Surrogate-model predictions

diamond cubic Si, nearest-neighbor pair of substitutional Pd on the Si sublattice and a P_Si substitution by ML-estimated HSE06 → charge-conserving binding energy for P_Si(+1) + Pd_Si(-1) + e⁻ → P_Si–Pd_Si(-1) 0.98 eV
monoclinic Ga2O3, Zn occupying one Ga site directly beside the C_i defect by ML-estimated HSE06 → fixed-charge binding energy (q = +3) 0.58 eV
corundum (Al2O3), Li_Al-Ti_Al pair by ML-predicted HSE06 → neutral complex dissociation energy 3.75 eV
α-quartz SiO2, Sc occupying one Si site with the Si monovacancy as its nearest neighbour by ML-HSE06 → pair binding energy (Sc_Si(-1) + v_Si(-1) → Sc_Si–v_Si(-2)) 2.11 eV
wurtzite GaN (space group P63mc), single Zn atom replacing Ga as a nearest neighbour of Na at a site normally held by Ga by ML-HSE06 → binding energy at E_F = the valence band's top 1.07 eV
HfO2 (space group Pca21), 1NN complex of Ag at a site normally held by Hf with Mg at a site normally held by Hf by ML-HSE06 → binding energy with the Fermi level at the host's own trapped hole's level 0.48 eV